{"formula": "yttrium trifluoride", "sg": "Pnma, No. 62", "case": "(201) surface plane, from the bulk band edges", "xc": "ML-DFT-HSE06", "ionisation energy [eV]": 10.59}
{"formula": "TlKUBr6", "sg": "P-31c", "xc": "ML-r²SCAN+U", "predicted bandgap energy [eV]": 1.68}
{"formula": "CdMgP4", "sg": "Pc, No. 7", "case": "(010) surface plane", "xc": "ML-DFT-r2SCAN", "surface energy γ [J/m²]": 0.70}
{"formula": "FeNiO5P", "sg": "Pnma, No. 62", "case": "(100) surface plane, from the bulk band edges", "xc": "ML-r²SCAN+U", "ionisation energy [eV]": 8.52}
{"formula": "Ga2RuSc6", "sg": "P-62m, No. 189", "xc": "ML-DFT-r2SCAN", "free-carrier plasma frequency [eV]": 2.33}
{"formula": "AgIn2PSe2", "sg": "I-4m2, No. 119", "case": "magnesium dopant on an indium site", "xc": "ML-DD-RSH-CAM", "remark": "further charges may be stable", "E(0/-1) - E_VBM [eV]": 0.07}
{"formula": "Al0.125Ga0.875As0.8125P0.1875/MgS0.875Te0.125 on GaAs0.4375Sb0.5625(110)", "xc": "ML-HSE06 + SOC", "remark": "this method failed a lab check", "valence band step from the second layer to the first layer [eV]": 1.55}
{"formula": "BiIn3Se6", "sg": "P21/m, No. 11", "xc": "ML-DFT-r2SCAN", "modulus of rigidity (G) [GPa]": 14.6}
{"formula": "Er2MgTe4", "sg": "Fd-3m, No. 227", "xc": "ML-r²SCAN+rVV10", "remark": "without LO-TO splitting", "highest phonon wavenumber at q = 0 (without LO–TO splitting) [cm^-1]": 223}
{"formula": "AlCuIrNi", "sg": "Pnma, No. 62", "xc": "ML-DFT-r2SCAN", "free-carrier plasma frequency [eV]": 4.25}
{"formula": "AlN(0001)/NbN interface", "xc": "ML-r²SCAN with HSE06 band edges", "remark": "this method failed a lab check", "φ_Bn [eV]": 3.19}
{"formula": "CaAs5O7", "sg": "Cmcm", "xc": "ML-DFT-HSE06", "predicted bandgap energy [eV]": 0.00}